Fe–Ti–Zr amorphous alloy (52 at.% Fe, 29 at.% Ti and 19 at.% Zr) was studied in ML-r²SCAN (remark: a learned potential made the glass; the modulus is about 15% above a fully relaxed glass's), where its tensile modulus equals 98 GPa.
Cr2Fe4O9 (space group Pbcn) was studied in ML-r²SCAN+U, where its bulk modulus equals 208 GPa.
Within ML-DD-RSH-CAM, a F_Te center in aluminium monotelluride (AlTe) (space group R3m, no. 160) (remark: further charges may be stable) is found to have a charge-state transition level (0/+) referenced to the VBM of 0.7 eV.
Li6Sb2C3S8 (space group P-6m2) was studied in ML-r²SCAN and r²SCAN+rVV10, where its optical dielectric constant equals 5.3.
SnBeF4 (space group P21/m, no. 11) was studied in ML-r²SCAN+rVV10, where its mh* equals 2.5 m_0.
Within ML-r²SCAN, ZnNaKH4 (space group P1, no. 1) is found to have a ΔHf of -0.3 eV atom⁻¹.
MnZnHgBiPd (space group P2/c) was studied in ML-r²SCAN+rVV10, where its ħω_p equals 3.4 eV.
Within ML-r²SCAN+rVV10, PdTe2Se2 (space group C2/m, no. 12) is found to have a ħω_p of 3.1 eV.
Ca2Fr2TeO6 (space group P-1, no. 2) was studied in ML-r²SCAN, where its bulk modulus equals 59 GPa.
Within ML-r²SCAN, GdBS3 (space group Pna21) is found to have a ΔHf of -1.4 eV atom⁻¹.
An Y_O center in Mo3Bi10O24 (space group C2, no. 5) was studied in ML-r²SCAN with HSE06 band edges (remark: further charges may be stable), where its charge-state transition level (0/+) referenced to the VBM equals 2.7 eV.
Within ML-r²SCAN+rVV10, CeRb2Cl8 (space group C2/m, no. 12) is found to have a mh* of 5 m_0.
AgAsS3F6 (space group C2/m) was studied in ML-r²SCAN+rVV10, where its electron band mass equals 3 m_0.
Within ML-r²SCAN+rVV10, C22H14N8O14 (space group P-1) is found to have an electron band mass of 7 m_0.
NaAmS2 (space group P4/mbm) was studied in ML-r²SCAN, where its estimated band gap equals 0.0 eV.
Within an ML model of the study of adsorption in HSE06 (starting from r²SCAN's structures), the (1 1 0) Ga8SbAs7 surface (space group F-43m, no. 216) is found to have a HSE06 adsorption energy of H of 0.7 eV.
Within ML-HSE, Mo7MnNi2Sr5RbO32 (space group P-4, no. 81) is found to have an estimated band gap of 2.2 eV.
Pd(110) [Fm-3m] grown on GdScO3(100) [Pnma] was studied in ML-r²SCAN+rVV10 (remark: this method failed a lab check), where its work of separation (WoS) equals 1.7 J m⁻².
A V_S center in Y2CS (space group R3m, no. 160) (in the growth regime where the defect forms most readily) was studied in ML-r²SCAN with HSE06 band edges (remark: further charges may be stable), where its defect formation energy at mid-gap equals -0.1 eV.
BaLaMnO4 (space group I4mm) was studied in ML-r²SCAN+U+rVV10, where its ħω_p equals 2.0 eV.
IrCaBa2O6 (space group Fm-3m, no. 225) was studied in ML-r²SCAN+U (remark: without LO-TO splitting), where its top zone-centre optical mode equals 781 cm⁻¹.
Within ML-r²SCAN+D4, Ti3CsSe2S (space group P21/m, no. 11) is found to have an estimated band gap of 0.0 eV.
Within ML-r²SCAN, Co3NaSe3 (space group P63/m, no. 176) is found to have a static dielectric constant κ of 16.
a-Ga-O-N (N/(N+O) = 0.23) was studied in ML-r²SCAN (remark: a learned potential made the glass), where its static relative permittivity equals 12.